Estimated by a model fitted to DFT

crystal, space group, system, method, remark, result
wurtzite GaN, -, Cl substituting for N as a nearest neighbour of substitutional C on the Ga site, ML-predicted HSE06, shallow levels aren't counted, thermodynamic +3/+1 level above the valence band 2.17 eV
cubic Sc2O3, -, interstitial Co atom with one Re atom in place of a host Sc atom as its nearest neighbour, ML-predicted HSE06, shallow levels aren't counted, -2/-3 level below the conduction band minimum 0.13 eV
wurtzite ZnO, -, Cl_O-Ga_O complex, ML-estimated HSE06, shallow levels aren't counted, CBM-referenced depth of ε(+2/0) 1.12 eV
HfZrO4, Pc, "Mg_Hf-Mn_Hf pair, an ordered alloy", ML-HSE06, -, binding energy (positive if they attract) (Mg_Hf(-2) + Mn_Hf(0) → Mg_Hf–Mn_Hf(-2)) 0.17 eV
tungstenite (WS2), P63/mmc, W_i defect next to the O_i defect, surrogate HSE06, shallow levels aren't counted, "+2/0 level, VBM-referenced 0.34 eV"
wurtzite AlN, -, La in place of one Al atom paired with a Si_Al substitution, ML-estimated HSE06, shallow levels aren't counted, thermodynamic charge transition level (+1/0) from the valence band 5.33 eV
α-Al2O3, -, 1NN complex of the K-on-Al substitution with a single Sb atom replacing Al, ML-HSE06, shallow levels aren't counted, ε(+1/0) − E_V 1.19 eV
4H-SiC, -, N-on-Si substitution paired with one Ag atom in place of a host C atom at nearest-neighbour distance, estimated HSE06, -, equilibrium binding energy at mid-gap 3.15 eV
monoclinic ZrO2, -, "extra, interstitial Cr atom beside the Zr vacancy", ML-estimated HSE06, -, binding energy for v_Zr(0) + Cr_i(+2) → v_Zr–Cr_i(+2) 3.2 eV
alpha-quartz GeO2, P3121, W occupying one Ge site in the first coordination shell of one Si atom in place of a host O atom, ML-HSE06, shallow levels aren't counted, energy of the 0/-1 transition above the valence band top 4.48 eV
litharge-type SnO, -, diffusing Cr interstitials in charge state +1, ML-estimated HSE06, -, migration barrier 0.76 eV
HfO2, Pca21, complex of lithium at a hafnium site and sodium substituting for hafnium, surrogate HSE06, -, complex binding energy for total charge -1 1.51 eV
"hafnon, HfSiO4", -, Lu_Si-Fe_i pair, ML-estimated HSE06, shallow levels aren't counted, thermodynamic -1/-3 level above the valence band 6.93 eV
rutile SnO2, P42/mnm, N_O-Sr_Sn complex, ML-HSE06, shallow levels aren't counted, transition level above valence band (+3/+2) 1.14 eV
bixbyite In2O3, -, Be on In's site next to C on In's site, surrogate HSE06, -, neutral complex dissociation energy 2.35 eV
silicon, -, "interstitial Co atom, q = +2", ML-predicted HSE06, -, migration enthalpy 0.69 eV
germanium, -, complex of a magnesium atom occupying a germanium site and yttrium in place of one germanium atom, estimated HSE06, -, binding energy (positive if they attract) (between neutral defects) 0.32 eV
LiTaO3, -, "Te on the O site paired with a O vacancy [0], rhombohedral", surrogate r2SCAN, -, migration barrier 3.62 eV
β-Ga2O3, -, Nb_Ga substitution beside a carbon atom occupying a gallium site, ML-predicted HSE06, shallow levels aren't counted, +2/+1 ionization level above the VBM 3.19 eV
zinc-blende AlAs, F-43m, complex of Ta substituting for Al and a Ti atom occupying an Al site, surrogate HSE06, shallow levels aren't counted, +1/0 level relative to the VBM 1.42 eV
ZnTe, F-43m, complex of a Zn vacancy and a Be_i interstitial, surrogate HSE06, -, equilibrium binding energy at the valence band's top 1.37 eV
zinc-blende GaAs, F-43m, one Li atom in an interstitial position with one Cl atom in place of a host As atom as its nearest neighbour, ML-HSE06, shallow levels aren't counted, transition level above valence band (+3/+1) 0.56 eV
α-quartz SiO2, -, O interstitial as a nearest neighbour of N on the O sublattice, estimated HSE06, -, pair binding energy at total charge 0 2.02 eV
Ir, Fm-3m, "substitutional Pt on the Ir sublattice diffusing with a Ir vacancy, fcc", ML-estimated r2SCAN, -, migration barrier 2.44 eV